Surrogate-model predictions

* SrIn2P2(0001)/Ba2HfS4(001): estimated r2SCAN+rVV10 work of separation 0.87 J/m²
* Sn(100)/Pt2Ge3(100): estimated r2SCAN+rVV10 work of separation 2 J/m²
* Bi2Te2S(0001)/t-HfO2(101): estimated r2SCAN+rVV10 work of separation 0.32 J/m²
* Hf-ended orthorhombic perovskite-type SrHfO3(010) with an Y(0001) overlayer: estimated r2SCAN+rVV10 (remark: this method failed a lab check: a work of adhesion's change between two substrates) work of separation 1.96 J/m²
* As(0001)/SiSe2(110): estimated r2SCAN+rVV10 (remark: this method failed a lab check: work of separation) work of separation 0.19 J/m²
* Li-ended γ-LiAlO2-type LiAlO2(101) with a W(110) overlayer: estimated r2SCAN+rVV10 (remark: this method failed a lab check: a work of adhesion's change between two substrates) work of separation 0.92 J/m²
* Pa(101)/LaOS(201): estimated r2SCAN+rVV10 (remark: this method failed a lab check: work of separation) work of separation 2.92 J/m²
* InSe(0001) (P6_3/mmc)/cubic GeTe(111): estimated r2SCAN+rVV10 work of separation 0.38 J/m²
* P-4m2 AlInAs2(001) [zincblende (100)] on Fm-3m Mg2Sn(111): estimated r2SCAN+rVV10 work of separation 1 J/m²
* Bi2Al4O9(010)/BaMg2Bi2(10-11): estimated r2SCAN+rVV10 work of separation 0.68 J/m²
* Fm-3m Al(111) on Im-3m Fe(100): estimated r2SCAN+rVV10 work of separation 4.31 J/m²
* Pm-3m FeNi3(111) on Pm-3m YPt3(111): estimated r2SCAN+rVV10 work of separation 3.58 J/m²
* CuAl2(101)/SrMg2Bi2(10-11): estimated r2SCAN+rVV10 (remark: this method failed a lab check: work of separation) work of separation 0.89 J/m²
* hexagonal Co(10-11)/WB2(10-12): estimated r2SCAN+rVV10 work of separation 4 J/m²
* MoC(10-11)/Ba3V2O8(0001): estimated r2SCAN+rVV10 (remark: this method failed a lab check: work of separation) work of separation 0.68 J/m²
* TbTe(100)/ZrNi3(0001): estimated r2SCAN+rVV10 work of separation 2.04 J/m²
* Cmcm LaRh(111) on I41/amd TiO2(101): estimated r2SCAN+rVV10 (remark: this method failed a lab check: work of separation) work of separation 1.57 J/m²
* ScSi(010)/InS(100): estimated r2SCAN+rVV10 (remark: this method failed a lab check: work of separation) work of separation 1.49 J/m²
* litharge-type PbO(001) with a Sc(0001) overlayer: estimated r2SCAN+rVV10 (remark: this method failed a lab check: a work of adhesion's change between two substrates) work of separation 0.85 J/m²
* Pm-3m VIr3(111) on F-43m CdTe(111)B: estimated r2SCAN+rVV10 (remark: this method failed a lab check: work of separation) work of separation 1.93 J/m²
* Cu3Au(111)/Sr2TiO4(001): estimated r2SCAN+rVV10 (remark: this method failed a lab check: work of separation) work of separation 0.87 J/m²
* Ca(100)/LaTe(100): estimated r2SCAN+rVV10 work of separation 0.73 J/m²
* TaRu(110)/Ni2In3(01-11): estimated r2SCAN+rVV10 work of separation 3.01 J/m²
* TiAl-ended antiperovskite-type Ti3AlN(111) with a Bi(0001) overlayer: estimated r2SCAN+rVV10 (remark: this method has passed no lab check, and failed one on pairs that react) work of separation 1.38 J/m²
* P-3m1 Ti2O(01-11) on P63/mmc AuSn(0001): estimated r2SCAN+rVV10 work of separation 2.66 J/m²
* ZrRu(100)/BAs(110): estimated r2SCAN+rVV10 (remark: this method failed a lab check: work of separation) work of separation 3.55 J/m²
* rock salt-type HfN(001) with a Pd(001) overlayer: estimated r2SCAN+rVV10 (remark: this method has passed no lab check, and failed one on pairs that react) work of separation 4.04 J/m²
* NbIr(100)/PtP2(100): estimated r2SCAN+rVV10 (remark: this method failed a lab check: work of separation) work of separation 3.71 J/m²
* Pm-3m TbMg(110) on Fm-3m TiN(100): estimated r2SCAN+rVV10 work of separation 1.88 J/m²
* SrSn(010)/VTc(110): estimated r2SCAN+rVV10 work of separation 1.75 J/m²
* SrMg2Sb2(0001)/KLaTe2(10-11): estimated r2SCAN+rVV10 work of separation 0.41 J/m²
* Ti(10-10)/MgF2(100): estimated r2SCAN+rVV10 (remark: this method failed a lab check: work of separation) work of separation 1.33 J/m²